# Surrogate-model predictions for materials that may not exist (not simulated directly)

Compound; Method; Remark; Energy of formation per atom [eV per atom]
amorphous As77Sc23 oxide; ML-r²SCAN; a learned potential made the glass; -2.21
arsenic-antimony-selenium-sulfur glass (10 at.% As, 9 at.% Sb, 63 at.% Se and 18 at.% S); ML-r2SCAN+D3; a learned potential made the glass; 0.02
zinc-arsenic-antimony-selenium-sulfur glass (8 at.% Zn, 19 at.% As, 8 at.% Sb, 56 at.% Se and 9 at.% S); ML-r2SCAN+D3; a learned potential made the glass; -0.14
Si29.9La3.9Al1.4O59N5.8 glass; ML-r²SCAN; a learned potential made the glass; -2.81
silicon-tellurium-selenium glass (15 at.% Si, 47 at.% Te and 38 at.% Se); ML-r2SCAN+D3; a learned potential made the glass; -0.07
Al20Si13.4Ti5O51.1N10.5 glass; ML-r²SCAN; a learned potential made the glass; -2.69
amorphous Sr50Si39Y11 oxide; ML-r²SCAN; a learned potential made the glass; -3.24
Al28.9Si7.3Y2.3O61.5 glass; ML-r²SCAN; a learned potential made the glass; -3.12
gallium-antimony-tellurium-sulfur glass (4 at.% Ga, 9 at.% Sb, 49 at.% Te and 38 at.% S); ML-r2SCAN+D3; a learned potential made the glass; -0.02
Ti18.6Si14.8Y1O60.4N5.2 glass; ML-r²SCAN; a learned potential made the glass; -2.80
gallium-selenium glass (62 at.% Ga and 38 at.% Se); ML-r2SCAN+D3; a learned potential made the glass; -0.44
germanium-selenium glass (14 at.% Ge and 86 at.% Se); ML-r2SCAN+D3; a learned potential made the glass; -0.03